Q: What does ML-DFT-r2SCAN give for amorphous La0.75N0.17O0.08 (2.272 g/cm3) (remark: a learned potential made the glass)?
A: The static k value is 18.7.

Task: estimate the ML-DFT-r2SCAN result for amorphous Sn0.64Zn0.27Te0.09O1.73 (remark: a learned potential made the glass).
Answer: static k value 14.8